Predictions of a model fitted to DFT for materials that may not exist (not calculations)

* NaBa$_2$AlO$_4$ (P2$_1$3): ML-r²SCAN shear modulus 34.6 GPa
* Cs$_2$ZnHf$_5$N$_8$ (P2/m): ML-r²SCAN electron effective mass 0.57 electron masses
* RhVO$_3$F (P2$_1$/c): ML-r2SCAN+U bulk modulus 186 GPa
* La3Pt (Pnma): ML-r²SCAN shear modulus 13.3 GPa
* MnHfTi$_4$O$_{12}$ (Cmmm): ML-r2SCAN+U (remark: without LO-TO splitting) highest zone-center phonon 828 cm⁻¹
* Sc$_5$Si$_3$/ZnO(0001) contact: ML-r2SCAN with HSE06 band edges (remark: this method failed a lab check) electron barrier -0.51 eV
* Cd$_5$H$_4$O$_2$N$_2$ (P2$_1$/m): ML-r2SCAN+rVV10 hole mass 1.00 m_e
* K$_2$Cr$_2$TiS$_6$ (C2/m), neutral S vacancy, S-rich growth conditions: ML-r²SCAN formation energy 3.00 eV